Learned estimates of DFT results for known or invented materials:

Q: What does ML-r2SCAN+rVV10 with HSE06 band edges give for a ZrC(100) contact to ML MoSSe (Se side down) (remark: this method failed a lab check)?
A: The electron barrier height is 0.5 eV.

Task: estimate the ML-DFT-HSE06 result for Ta3Li4SbO12 (No. 146).
Answer: static dielectric constant 31

Q: What does ML-DFT-HSE06 give for Ta9O21(AsO4) (Fddd)?
A: The predicted band gap E_g is 4.1 eV.

Q: What does ML-r2SCAN+rVV10 give for Cmcm ZrSi2(010) on Fd-3m Ge(110), fit 4 (remark: this method failed a lab check)?
A: The W_sep is 2.4 J m-2.

Task: estimate the ML-r2SCAN+U+rVV10 result for AcF2·4H2O (No. 14).
Answer: electron effective mass m* 0.5 m_0

Task: estimate the ML-DFT-r2SCAN result for BiRh (No. 62).
Answer: free-carrier plasma frequency 3.7 eV

Task: estimate the ML-DFT-HSE06 result for a Zn_Rb center in ZnRb2SiS4 (No. 82) (remark: further charges may be stable).
Answer: (+/0) level relative to the valence band maximum 2.5 eV

Q: What does an ML model of the study of adsorption in HSE06 (starting from r2SCAN's structures) give for the (211) surface of Lu6V15Ge20 (Pn-3m)?
A: The ΔE_ads(CO) at the HSE06 level is -2.2 eV.